Approximate values from a learned model for real and hypothetical materials (not simulated directly).

We ran ML-r²SCAN and HSE06 on Ag2HgSnS4 (I-4, tetragonal) and found that its energy harvesting figure of merit in the optimum orientation is 3.7 GPa.
When Hf3V9ZnIn4Co3 (P-43m, cubic) is calculated with ML-r2SCAN meta-GGA, the reflectance at 450 nm is 53 %.
When VO2 (P4/ncc, tetragonal) (T = 300 K) is calculated with ML-r²SCAN+U, the lattice part of the thermal conductivity along c is 10 W m-1 K-1.
We ran ML-r²SCAN with HSE06 band edges on H in an interstitial position (H_{i}) in rhombohedral DyOF (Δμ at the growth limit of lowest defect ΔHf) (remark: further charges may be stable) and found that its formation energy in the -1 charge state with the Fermi level at the valence band maximum is 6.0 eV.
When InH7N9 (P21/c) is calculated with ML-r²SCAN+rVV10, the electron DOS effective mass is 4 mₑ.
We ran ML-r2SCAN meta-GGA on Ti6NbNi5 (Cmmm) and found that its reflectance at the local minimum of the reflection spectrum is 49 %.
When CsMnBrCl2 (P21/m, monoclinic) is calculated with ML-r²SCAN+U+rVV10 shifted to the HSE06 gap, the α_dir(589 nm) is 0 per μm.
When Sr2Zr2BeW2O13 (R3, rhombohedral) is calculated with ML-r²SCAN+rVV10 shifted to the HSE06 gap, the α_dir(589 nm) is 0 per μm.
We ran ML-r2SCAN meta-GGA on La2Ni2As (Immm) and found that its largest sphere-integrated spin magnetic moment is 0.2 Bohr magnetons.
We ran ML-r2SCAN meta-GGA on K2SnSe3 (P-1, triclinic) and found that its cv at 298 K is 0.33 J/(g K).
We ran ML-r2SCAN meta-GGA on LaBiGe2 (P4/mmm, tetragonal) and found that its best-axis ρλ is 9 ×10⁻¹⁶ Ω m².
We ran ML-r²SCAN+SOC on Rb2H2Br3F (Fmm2, orthorhombic) and found that its spin splitting of the valence band is 0.1 meV.
When Ti2Fe(PO4)3 (C2/c, monoclinic) is calculated with ML-r²SCAN+U, the vibrational free energy F_vib at T = 100 K is 89 meV atom⁻¹.
We ran ML-r2SCAN meta-GGA on MgCu3(TiO3)4 (R-3, rhombohedral) (T = 300 K) and found that its 50% thermal conductivity accumulation frequency is 79 cm-1.
We ran ML-r²SCAN+rVV10 on SrCd2Bi6O12 (P3, trigonal) and found that its volume per atom is 17 A^3/atom.
We ran ML-r2SCAN meta-GGA on AuGa3 (I4/mmm, tetragonal) and found that its bulk modulus of elasticity is 79 GPa.